Crystal	Method	Interface energy [J m-2]
LaIr5–indium phosphide (100) interface	ML-r2SCAN meta-GGA	-0.88
ScCo–indium phosphide (100) interface	ML-r2SCAN meta-GGA	-0.55
Rh3Te2 on Ge(110)	ML-r2SCAN meta-GGA	0.00
trivanadium silicide–F-terminated diamond(100) interface	ML-r2SCAN meta-GGA	-1.51
Hf2Ni–c-BN(001) interface	ML-r2SCAN meta-GGA	2.48
Ti2In5 on Ge(110)	ML-r2SCAN meta-GGA	0.71
HfNi2Ga–In2AsP(110) interface	ML-r2SCAN meta-GGA	0.43
Ti2Cu3–germanium(100) interface	ML-r2SCAN meta-GGA	-0.27
YPd3 on Ga2AsSb(110)	ML-r2SCAN meta-GGA	0.12
Sc2Pt–zinc selenide (001) interface	ML-r2SCAN meta-GGA	-0.72
TaNi2Ga–zinc selenide (110) interface	ML-r2SCAN meta-GGA	0.97
terbium–aluminum arsenide (001) interface	ML-r2SCAN meta-GGA	-2.28
TiNi2Ga on AlGaN2(10-10)	ML-r2SCAN meta-GGA	1.02
tantalum disilicide–cadmium sulfide (0001) interface	ML-r2SCAN meta-GGA	1.31
hafnium disilicide–cadmium sulfide (0001) interface	ML-r2SCAN meta-GGA	-0.77
Pt3Pb on Ge(111)	ML-r2SCAN meta-GGA	-1.08
palladium silicide–gallium nitride (000-1) interface	ML-r2SCAN meta-GGA	1.80
LaRh2–silicon(111) interface, with Sb segregated at the interface	ML-r2SCAN meta-GGA	-0.85
ScNi2Ga–zinc sulfide (110) interface	ML-r2SCAN meta-GGA	-0.47
V3Pd–indium arsenide (110) interface	ML-r2SCAN meta-GGA	0.65
YPd3 on InAs(001)	ML-r2SCAN meta-GGA	0.33
Pd3Sn–cadmium sulfide (10-10) interface	ML-r2SCAN meta-GGA	0.88
TaSi2 on diamond(110)	ML-r2SCAN meta-GGA	4.23
MgEr–germanium(100) interface	ML-r2SCAN meta-GGA	-1.67